Machine-learning estimates, not calculations

zinc-blende ZnTe, Si on Zn moving with a neighbouring V_Zn in the 0 charge state | surrogate r2SCAN | migration barrier: 1.84 eV
LaAlO3 (space group R-3c), Nb migration by the interstitial mechanism, rhombohedral, charge +2 | surrogate r2SCAN | kinetic barrier to long-range diffusion: 2.01 eV
ZrO2 (space group P42/nmc), interstitial Sn diffusion, tetragonal, charge 0 | ML-estimated HSE06 | migration barrier: 1.2 eV
TiO2, P_O–V_O complex in the +1 charge state, anatase | ML-r2SCAN | migration enthalpy: 2.11 eV
MgO, Mg-site Y with an adjacent Mg vacancy in the -1 charge state, rock-salt | ML-HSE06 | migration barrier: 2.9 eV
Si (space group Fd-3m), Mg migration by the interstitial mechanism, diamond-cubic, charge 0 | ML-r2SCAN | kinetic barrier to long-range diffusion: 1.29 eV
β-Si3N4, diffusing Cr interstitials carrying total charge 0 | ML-estimated r2SCAN | kinetic barrier to long-range diffusion: 0.52 eV
ZnS (space group F-43m), substitutional Sn on the Zn sublattice diffusing with a Zn vacancy [-2], zinc-blende | ML-r2SCAN | long-range migration barrier: 1.58 eV
C (space group Fd-3m), S hopping via vacancies, diamond-cubic, on C's site, paired with a vacancy of C, charge -2 | estimated HSE06 | long-range migration barrier: 7.67 eV
bcc Mo, Mo-site Te with an adjacent Mo vacancy | ML-estimated r2SCAN | long-range migration barrier: 1.78 eV
GaP, mobile interstitial Pd, q = +1, zinc-blende | ML-estimated r2SCAN | activation energy for migration: 0.37 eV
BAs (space group F-43m, No. 216), interstitial vanadium diffusion, zinc-blende, -1 charge state | estimated DFT-r2SCAN | migration barrier: 2.34 eV